Properties predicted by machine learning for known or invented materials (not simulated directly).

ML-r²SCAN run on Sr2AuSe in Amm2, orthorhombic finished: −ε1/ε2 at 633 nm = 0.0
ML-r²SCAN+rVV10 run on Y4PtSe3 in Cmmm, orthorhombic finished: vibrational Helmholtz energy A_vib at 600 K = -187 meV/atom